Formula; Space group; System; Theory; Remark; Result
LaHf8Mg8Ir8Pd7; Pm; -; ML-r²SCAN; -; intraband plasma frequency 3.0 eV
Ti2VSi2Pt2O13; Pnma, No. 62; -; ML-PBE0; without LO-TO splitting; ω_max(Γ) 1064 cm⁻¹
Sr3Be3H5F7; Pbam, No. 55; -; ML-r²SCAN; -; conduction-band effective mass 1.1 m_0
SiGe (Ge content 3.125%)/InAlAs (In content 18.75%) heterojunction on InP(001); -; -; ML-HSE06 + SOC; this method failed a lab check; CBM of In0.1875Al0.8125As relative to Si0.96875Ge0.03125 0.8 eV
Co5N; Pbam, No. 55; -; ML-r²SCAN; -; formation enthalpy 0.1 eV atom⁻¹
Bi(0001) on La-ended La2SiO5(010) (X1 oxyorthosilicate structure); -; -; ML-r2SCAN+rVV10 with HSE06 band edges; -; electron barrier height 2.9 eV
CaAc4MgTe8; P1; -; ML-r2SCAN and r2SCAN+rVV10; -; static dielectric constant κ 17
BaSr3Ga8Pt2N6; R-3m, No. 166; -; ML-r²SCAN; -; shear modulus 55 GPa
PdGa/AlGaN2 (0001); -; -; ML-r2SCAN with HSE06 band edges; this method failed a lab check; electron barrier height 1.9 eV
ZnInON; Pca21, No. 29; (010) slab; ML-r2SCAN+rVV10; -; ionization potential (IP) 5.6 eV
Hf3Re10N20; Pnnm, No. 58; -; ML-r²SCAN; -; bulk elastic modulus 240 GPa
Mn2BeB2N2O4; P-1, No. 2; -; ML-r²SCAN; -; static dielectric constant κ 10
Cs7K2Ru2C4I5; C2/m, No. 12; -; ML-r2SCAN+rVV10; -; bulk elastic modulus 18 GPa
Hf2TiIr3BiSb2; Imma; -; ML-r²SCAN; -; formation enthalpy -0.8 eV atom⁻¹
Sr5NbN5; Pbcm, No. 57; interstitial Sr diffusion, ion charge: 2, path: the easiest; ML-HSE06 on a learned potential's paths; -; Em 0.3 eV
Ga3Y/a-Al2O3 interface; -; -; ML-r²SCAN; "a learned potential made the glass; this method failed a lab check"; Φm,eff 3.6 eV
Ru (0001) deposited on Ti-terminated Ti3SiC2 (0001); -; -; ML-r2SCAN+rVV10; this method failed a lab check; interface separation energy 5.7 J/m²
Rb3La(AsO4)2; P-3m1, No. 164; -; ML-r²SCAN; -; formation enthalpy -2.2 eV atom⁻¹
CsLaO3; P6322; (11-20) surface; ML-r²SCAN; -; ionization potential (IP) 3.4 eV
P63/mmc PtSn(10-11) on I23 Bi12SiO20(110), fit 2; -; -; ML-r2SCAN+rVV10 with HSE06 band edges; this method failed a lab check; electron barrier height 1.2 eV
Ta2Ni/InAlAs2 (001); -; -; ML-r2SCAN with HSE06 band edges; this method failed a lab check; electron barrier height 0.7 eV
Pb (111) deposited on LaPO4 (001); -; -; ML-r2SCAN+rVV10 with HSE06 band edges; -; electron barrier height 3.0 eV
a-Sn0.81Ge0.19O2; -; -; ML-r2SCAN with HSE06's shift; "a learned potential made the glass; this method failed a lab check"; estimated E_Tauc 2.3 eV
Zr4Sn; I4/mmm, No. 139; -; ML-r²SCAN; -; formation enthalpy -0.3 eV atom⁻¹
ZnSiN2; Pna21, No. 33; (110) slab, from the bulk band edges; ML-r²SCAN; -; ionization potential (IP) 6.6 eV
ThRu4As10P2; Imm2; -; ML-r²SCAN; -; conduction-band effective mass 0.9 m_0
TaPt4I homobilayer; -; -; ML-r2SCAN+rVV10; this method failed a lab check; separation energy per unit area 0.39 J/m²
GeSe monolayer/Rh (110) interface; -; -; ML-r2SCAN+rVV10 with HSE06 band edges; this method failed a lab check; electron barrier height 0.9 eV
TlPa3O8; P-3m1, No. 164; -; ML-r2SCAN+rVV10; -; conduction-band effective mass 7 m_0
a-Si0.61Y0.28Sr0.11O1.75; -; -; ML-r²SCAN; a learned potential made the glass; formation energy per atom -3.2 eV atom⁻¹
a-Hf0.22As0.22Te0.53Se0.03; -; -; ML-r2SCAN+rVV10; a learned potential made the glass; dens. 6.6 g/cm3
LiFeGa4O8; P2/m, No. 10; Li/Fe site exchange, charge: 0; ML-r²SCAN; -; energy cost of swapping two nearby atoms 0.8 eV